Estimates from a network trained on simulations for real and hypothetical materials (not simulated directly)

Cs3InAs2 (space group P21/c, #14), (Cs_As + As_Cs) defect complex, charge: 0 by ML-r²SCAN+rVV10 -> defect formation energy E_form of a closely spaced antisite pair 2.04 eV
MnV2O6 (space group C2/m, #12) by ML-HSE06 -> ε_inf 5.42
amorphous SiO2/HfO2 with an oxide layer of 75% Mo and 25% V by ML-r²SCAN (remark: a learned potential made the glass; this method failed a lab check; the HfO2 is largely crystalline) -> shift in threshold voltage -0.240 V
amorphous Ge14Nb15Sb42Te29 by ML-r²SCAN+rVV10 (remark: a learned potential made the glass) -> Young modulus 35.6 GPa